## Au2In2GeS6 [Cc]
ML-r²SCAN results
ε_∞: 6.35

## ordered Cs0.5K0.5Si3As3 [Pm, #6]
ML-r²SCAN results
electronic dielectric permittivity ε_el (r2SCAN meta-GGA): 7.23

## InSnVF6 [P1, #1]
ML-HSE results
ε_∞: 3.14

## Na2Ba3O4 [P-3m1, #164]
ML-HSE06+D3 results
ε_∞: 3.46